Properties predicted by machine learning for possibly hypothetical materials (not first-principles results).

We ran ML-r²SCAN+rVV10 with HSE06 band edges on a hexagonal Ti3SiC2(0001)/cubic Dy2O3(110) Schottky contact (remark: this method failed a lab check; 4f levels left out) and found that its electron barrier is 0.89 eV. We ran ML-r²SCAN+rVV10 on an isolated Rh solute atom in Bi-II and found that its heat of solution from its element is 0.68 eV. We ran ML-r²SCAN on the (121) face of AlS (space group Imm2, orthorhombic) and found that its ionization potential is 6.00 eV. We ran ML-HSE06 + spin-orbit coupling on the Al0.5In0.5As–In0.875Ga0.125As0.8125P0.1875 heterointerface, pseudomorphic on InP(001) (remark: this method failed a lab check) and found that its electron barrier from the first layer into the second is -0.59 eV. We ran ML-r²SCAN on Zr7Hf2N10 (space group P4_2/nbc, tetragonal) and found that its predicted band gap is 0.00 eV. When melt-quenched amorphous W–In–Si–Hf–O (13.9 at.% W, 8.7 at.% In, 6 at.% Si, 1.5 at.% Hf and 69.8 at.% O) is calculated with ML-r²SCAN+rVV10 (remark: a learned potential made the glass), the formation energy is -2.33 eV/atom. We ran ML-r²SCAN on Y5Sn2As (space group I4/mcm) and found that its formation energy is -0.90 eV/atom. We ran ML-r²SCAN+rVV10 on CeSrLi2Te4 (space group P2/m, monoclinic) and found that its hole mass is 1.06 m_e. We ran ML-HSE06 on PrYb7K7Te2Se15 (space group Cmcm, orthorhombic) (remark: 4f levels left out) and found that its predicted band gap is 0.06 eV. When PdYCa2Ba (space group P4/mmm, tetragonal) is calculated with ML-r²SCAN, the plasma frequency is 2.44 eV. We ran ML-r²SCAN+rVV10 on CdPb3K8Cl16 (space group C2/m, monoclinic) and found that its shear modulus is 8.9 GPa. When CdSe(0001) covered by Ir2Si is calculated with ML-r²SCAN with HSE06 band edges (remark: this method failed a lab check), the electron barrier is -0.02 eV. When a neutral N vacancy in Ba3PtN (space group Pnma) (N-rich) is calculated with ML-r²SCAN, the formation energy is 1.25 eV. When melt-quenched amorphous SbTeSe (atomic ratio Sb:Te:Se = 3:59:38) is calculated with ML-r²SCAN with HSE06's shift (remark: a learned potential made the glass; this method failed a lab check), the predicted Tauc gap is 0.62 eV. When the (010) face of Hf2CaO5 (space group Cmcm, orthorhombic) (from the bulk band edges) is calculated with ML-r²SCAN, the ionization potential is 6.80 eV. When melt-quenched amorphous AgAsSe (atomic ratio Ag:As:Se = 24:29:47) is calculated with ML-r²SCAN+rVV10 (remark: a learned potential made the glass), the formation energy is -0.03 eV/atom.